At the ML-r²SCAN+rVV10 level, Sn₈H₇Br₃O₃ in Cc, No. 9 shows a hole effective mass of 1.39 m0.
At the ML-r²SCAN+U level, LiSr₆La₂V₃O₁₆ in Cm, No. 8 shows a hole effective mass of 9.2 m0.
At the ML-r²SCAN level, RbAcFeO₃ in C2/m, No. 12 shows a hole effective mass of 5.8 m0.
At the ML-r²SCAN+rVV10, averaged at 300 K level, Sn(SeO₄)F₂ in P2₁/c, No. 14 shows a mean hole effective mass m_h* of 6.5 m0.
According to ML-r²SCAN+U+rVV10, SnH₂Cl₃ in P6₃/mmc, No. 194 has a hole effective mass of 1.17 m0.
According to ML-r²SCAN, Ag₂BeGeTeS₃ in Cm, No. 8 has a hole effective mass of 0.66 m0.
According to ML-r²SCAN+U+rVV10, Ag₂HgMnF₆ in R3, No. 146 has a hole effective mass of 5.9 m0.
At the ML-r²SCAN+U level, Na₂Co(HPO₃)₂ in P2₁2₁2₁, No. 19 shows a hole effective mass of 17.2 m0.